Surrogate-model predictions

estimated r²SCAN+rVV10 gives the Pm-3m MgAu(100)/Cmcm Fe3Al2Si4(021) interface a work of separation of 2.41 J/m².